Surrogate-model predictions

{"compound": "YF3", "system": "mobile interstitial B in charge state -1, orthorhombic", "method": "surrogate HSE06", "kinetic barrier to long-range diffusion [eV]": 1.11}
{"compound": "zinc-blende CdTe", "system": "Ti-on-Cd substitution with the P_Cd substitutional defect as its nearest neighbour", "method": "ML-predicted HSE06", "remark": "shallow levels aren't counted", "thermodynamic charge transition level (+2/+1) from the valence band [eV]": 0.59}
{"compound": "bulk 2H-MoS2", "system": "Nb substituting for Mo with a single Ni interstitial as its nearest neighbour", "method": "ML-predicted HSE06", "remark": "shallow levels aren't counted", "ε(0/-1) referenced to the valence band edge [eV]": 1.2}
{"compound": "bulk hexagonal BN", "system": "Cl atom occupying a N site paired with Mg at a B site", "method": "surrogate HSE06", "remark": "shallow levels aren't counted", "(0/-1) level measured from the valence band maximum [eV]": 4.85}